- Ca3Ni2Si3O12 (space group P-1, no. 2): ML-r2SCAN+U rigidity modulus 67 GPa
- GeTaSe4 (space group C2/m, no. 12): ML-r2SCAN+rVV10 rigidity modulus 22.9 GPa
- RhPd4Ga5 (space group P4/mmm, no. 123): ML-r2SCAN rigidity modulus 37.8 GPa
- CaTa2N4 (space group Ama2, no. 40): ML-r2SCAN rigidity modulus 103 GPa
- CuBaOF4 (space group P42212, no. 94): ML-r2SCAN+rVV10 rigidity modulus 25.2 GPa
- Sc7AlIn32N40 (space group C2/m, no. 12): ML-r2SCAN rigidity modulus 97 GPa
- CoScON (space group P4/mmm, no. 123): ML-r2SCAN rigidity modulus 122 GPa
- TiB3 (space group Imma, no. 74): ML-r2SCAN rigidity modulus 213 GPa
- MnHf(SO4)3 (space group R3c): ML-r2SCAN+U rigidity modulus 24.1 GPa
- Mg2Ag5Au (space group Pbam, no. 55): ML-r2SCAN rigidity modulus 28.6 GPa
- AlInCu2S3O (space group C2, no. 5): ML-r2SCAN+rVV10 rigidity modulus 29.6 GPa
- Ca2Tm5Ni5S16 (space group I4/mmm): ML-r2SCAN rigidity modulus 40.1 GPa
- Ga4In (space group P4/mmm): ML-r2SCAN rigidity modulus 7.3 GPa
- LiAg4Cl7 (space group Cm, no. 8): ML-r2SCAN rigidity modulus 7.2 GPa
- CoGeO3 (space group C2/c, no. 15): ML-r2SCAN+U rigidity modulus 58 GPa
- C4H2CsN3O4 (space group P21/c): ML-r2SCAN+rVV10 rigidity modulus 8.6 GPa
- Ag12As2P4S21 (space group I-4, no. 82): ML-r2SCAN rigidity modulus 12.7 GPa
- TaAs2S (space group C2/m): ML-r2SCAN rigidity modulus 35.4 GPa
- In7Ga24VN32 (space group P-43m, no. 215): ML-r2SCAN rigidity modulus 93 GPa
- AgInAs2O7 (space group P21/c, no. 14): ML-r2SCAN rigidity modulus 28.8 GPa
- Ca14Y7C3NO14 (space group R-3m): ML-r2SCAN rigidity modulus 79 GPa
- Ba5SrSi6 (space group Pnma, no. 62): ML-r2SCAN rigidity modulus 21.7 GPa
- Rb6PbSe4 (space group P63mc, no. 186): ML-r2SCAN+rVV10 rigidity modulus 6.9 GPa
- Ta4ZnAg2Au7 (space group P-4m2, no. 115): ML-r2SCAN rigidity modulus 46.3 GPa
- Y24GaFeNi10 (space group Immm, no. 71): ML-r2SCAN rigidity modulus 25.3 GPa
- MgIn3GaPt3 (space group P4/mmm): ML-r2SCAN rigidity modulus 31.8 GPa
- Na3Y2TiSe6 (space group P-3m1, no. 164): ML-r2SCAN rigidity modulus 28.4 GPa
- BaYHO2 (space group P4/mmm): ML-r2SCAN rigidity modulus 61 GPa
- SrEr2O4 (space group Pnma, no. 62): ML-r2SCAN rigidity modulus 74 GPa
- Au4B3 (space group Pnma): ML-PBEsol rigidity modulus 36.5 GPa
- Al10Si4Ni5Ir9 (space group I4/m, no. 87): ML-PBEsol rigidity modulus 85 GPa
- Zr9Ti4Mn6Fe6Co25 (space group R-3m): ML-r2SCAN rigidity modulus 90 GPa